Ag7 Ba2 Si1 Tb7 Te18 (C222) by ML-r2SCANh => static dielectric constant ε_0 16.0
Cu2 Ru1 Zn6 (C2/m) by ML-r²SCAN => Drude plasma energy ħΩ_p 4.80 eV